# Properties predicted by machine learning for materials that may not exist

crystal & space group & system & theory & work function φ [eV] \\
\hline
BaRh$_2$Cu & #160 & (11-20) surface & ML-DFT (r2SCAN) & 3.2 \\